Values estimated by a neural network for real and hypothetical materials (not first-principles results):

ML-r2SCAN+rVV10 predicts that amorphous Ga2O3–SnO2–HfO2 (32.5 mol% Ga2O3, 38.4 mol% SnO2, 29.1 mol% HfO2) (remark: a learned potential made the glass) has an energy of formation ΔE_f of -2.32 eV atom⁻¹.
ML-r2SCAN+rVV10 gives tetragonal Y5AlTe4 in I4/m a shear elastic modulus of 35.5 GPa.
ML-DFT-r2SCAN predicts that the (101) surface of CsBaCaH3S in P4/nmm (from the bulk band edges) has an ionization potential of 4.04 eV.
ML-DFT-r2SCAN gives orthorhombic W16Mo15Si in Immm an incompressibility of 299 GPa.